| Formula | Space group | Case | Functional | Remark | Result |
|---|---|---|---|---|---|
| InAs/In0.25Al0.75As0.625Sb0.375 heterojunction, strained to InP (110) | - | - | ML-HSE06 + SOC | this method failed a lab check | valence band step from the second layer to the first layer 0.10 eV |
| aluminium nitride | P4_2/mnm | Ti at the Al position (TiAl) | ML-r²SCAN with HSE06 band edges | further charges may be stable | acceptor level (0/1-) above E_v 5.05 eV |
| Zr-O-N glass (N/(N+O) = 0.67) | - | - | ML-r²SCAN+rVV10 | a learned potential made the glass | Young's modulus 153 GPa |
| NiZr2O5 | Pnma | (011) slab, from the bulk band edges | ML-HSE06 | - | ionization potential (IP) 6.70 eV |
| K3Gd3ZrS8 | R-3m | - | ML-r²SCAN+rVV10 | - | predicted VBM–CBM gap 2.21 eV |
| K3Pm2U6Rh3Se2S12 | Pm | - | ML-r2SCAN | - | formation enthalpy -1.72 eV per atom |
| barium metastannate | Pm-3m | In at the O position (InO) | ML-r²SCAN with HSE06 band edges | further charges may be stable | acceptor level (0/1-) above E_v 2.72 eV |
| Si-Sr-O-N glass (cation ratio Si:Sr = 58:42, N/(N+O) = 0.21) | - | - | ML-r²SCAN+rVV10 | a learned potential made the glass | Young's modulus 77 GPa |
| rhombohedral RbLaO2(10-11)/fcc Cu(100) | - | - | ML-r²SCAN+rVV10 | this method failed a lab check | W_sep 0.86 J m⁻² |
| Ga16Bi15AlO48 | R3 | - | ML-r2SCAN | - | formation enthalpy -1.72 eV per atom |
| Cs2TlSb2Cl9 | P-3m1 | - | ML-HSE06 | - | ε_∞ 3.70 |
| RbNbS6 | Cc | Sr at the Rb position (SrRb) | ML-r²SCAN with HSE06 band edges | further charges may be stable | acceptor level (0/1-) above E_v 1.98 eV |